Surrogate-model predictions

Formula  Method  Remark  Result
tetragonal Nb$_4$N$_5$(100)/tetragonal Ba$_2$ZnN$_2$(001) interface  surrogate r2SCAN+rVV10  this method failed a lab check: work of separation  ideal work of separation (W$_{sep}$) 2.09 J/m^2
Chevrel-phase Mo$_3$Te$_4$(10$\bar{1}$1)/trigonal Ti$_3$O(10$\bar{1}$0) interface  surrogate r2SCAN+rVV10  -  ideal work of separation (W$_{sep}$) 2.24 J/m^2
Pnnm PtGe2(010) on P63mc MoN(10-10)  surrogate r2SCAN+rVV10  -  ideal work of separation (W$_{sep}$) 2.64 J/m^2
Fm-3m HfC(100) on P63/mmc WS2(0001)  surrogate r2SCAN+rVV10  this method failed a lab check: work of separation  ideal work of separation (W$_{sep}$) 0.53 J/m^2
tetragonal CuAl$_2$(110)/hexagonal LiPd(10$\bar{1}$1) interface  surrogate r2SCAN+rVV10  -  ideal work of separation (W$_{sep}$) 2.67 J/m^2
P-6m2 MoC(10-10) on R-3m RbDyS2(0001)  surrogate r2SCAN+rVV10  this method failed a lab check: work of separation  ideal work of separation (W$_{sep}$) 0.4 J/m^2
R-3c LaCuO3(01-12) on P42/n Zr3Ge(100)  surrogate r2SCAN+rVV10  -  ideal work of separation (W$_{sep}$) 8.1 J/m^2
I4/mmm VNi3(001) on Fd-3m Bi2Ru2O7(100)  surrogate r2SCAN+rVV10  -  ideal work of separation (W$_{sep}$) 3.16 J/m^2
cubic VH$_2$(110)/P-Ti$_3$AlC(110) interface  surrogate r2SCAN+rVV10  -  ideal work of separation (W$_{sep}$) 4.88 J/m^2
trigonal SiTe$_2$(10$\bar{1}$0)/face-centered cubic Pd(111) interface  surrogate r2SCAN+rVV10  -  ideal work of separation (W$_{sep}$) 2.47 J/m^2
pyrochlore-type La$_2$Zr$_2$O$_7$(110)/monoclinic LaTaO$_4$(100) interface  surrogate r2SCAN+rVV10  -  ideal work of separation (W$_{sep}$) 1.29 J/m^2
full-Heusler Co$_2$FeAl(110)/tetragonal Dy$_2$O$_2$Te(103) interface  surrogate r2SCAN+rVV10  this method failed a lab check: work of separation  ideal work of separation (W$_{sep}$) 1.59 J/m^2
cubic Cu$_3$Au(110)/cubic Ag$_2$O(110) interface  surrogate r2SCAN+rVV10  this method failed a lab check: work of separation  ideal work of separation (W$_{sep}$) 2.46 J/m^2
cubic NaCl(100)/cubic CaO(100) interface  surrogate r2SCAN+rVV10  -  ideal work of separation (W$_{sep}$) 0.34 J/m^2
GaN(11$\bar{2}$0) (wurtzite structure)/Ba(110) interface  surrogate r2SCAN+rVV10  this method failed its lab check  separation work 1.48 J/m^2
cubic FeCo(110)/tetragonal CoSn$_2$(100) interface  surrogate r2SCAN+rVV10  -  ideal work of separation (W$_{sep}$) 2.37 J/m^2
tetragonal Sn(101)/trigonal MgAl$_2$C$_2$(0001) interface  surrogate r2SCAN+rVV10  this method failed a lab check: work of separation  ideal work of separation (W$_{sep}$) 1 J/m^2
D0a Cu$_3$Al(021)/body-centered cubic K(110) interface  surrogate r2SCAN+rVV10  -  ideal work of separation (W$_{sep}$) 1.13 J/m^2
Fm-3m ZrN(100) on P4/nmm ZrSiS(001)  surrogate r2SCAN+rVV10  -  ideal work of separation (W$_{sep}$) 1.43 J/m^2
Cu3Au-type HfIr$_3$(110)/rhombohedral RbErS$_2$(0001) interface  surrogate r2SCAN+rVV10  this method failed a lab check: work of separation  ideal work of separation (W$_{sep}$) 0.45 J/m^2
Pn-3m Cu2O(111) on F-43m SiC(111)B  surrogate r2SCAN+rVV10  -  ideal work of separation (W$_{sep}$) 3.11 J/m^2
tetragonal NiSi$_3$P$_4$(101)/trigonal GeO$_2$(10$\bar{1}$0) interface  surrogate r2SCAN+rVV10  -  ideal work of separation (W$_{sep}$) 2.45 J/m^2
zircon-type HfSiO$_4$(100)/trigonal Te(10$\bar{1}$0) interface  surrogate r2SCAN+rVV10  -  ideal work of separation (W$_{sep}$) 0.33 J/m^2
cubic Ir$_3$Ge$_7$(100)/hexagonal Mg(0001) interface  surrogate r2SCAN+rVV10  -  ideal work of separation (W$_{sep}$) 1.95 J/m^2
P3121 IrGe4(0001) on C2/m Nb6C5(11-1)  surrogate r2SCAN+rVV10  -  ideal work of separation (W$_{sep}$) 3.45 J/m^2
Hf(0001) on N-ended Ta2N(11−21) (ε-Fe2N structure)  surrogate r2SCAN+rVV10  this method has passed no lab check, and failed one on pairs that react  separation work 4.47 J/m^2
cubic YPd$_3$(111)/rhombohedral CaPtF$_6$(01$\bar{1}$2) interface  surrogate r2SCAN+rVV10  this method failed a lab check: work of separation  ideal work of separation (W$_{sep}$) 1.31 J/m^2
cubic Mo$_3$Ge(111)/InSe(0001) (P6$_3$/mmc) interface  surrogate r2SCAN+rVV10  this method failed a lab check: work of separation  ideal work of separation (W$_{sep}$) 1.93 J/m^2
Fm-3m Tl2PtCl6(110) on Pn-3m Ag2O(110)  surrogate r2SCAN+rVV10  -  ideal work of separation (W$_{sep}$) 0.71 J/m^2
defect chalcopyrite ZnAl$_2$Se$_4$(001)/orthorhombic FeP$_2$(101) interface  surrogate r2SCAN+rVV10  -  ideal work of separation (W$_{sep}$) 1.18 J/m^2
tetragonal V$_3$B$_2$(110)/rhombohedral RbTbSe$_2$(10$\bar{1}$4) interface  surrogate r2SCAN+rVV10  this method failed a lab check: work of separation  ideal work of separation (W$_{sep}$) 1.81 J/m^2
bct In(001)/trigonal BaMg$_2$Bi$_2$(10$\bar{1}$1) interface  surrogate r2SCAN+rVV10  this method failed a lab check: work of separation  ideal work of separation (W$_{sep}$) 0.64 J/m^2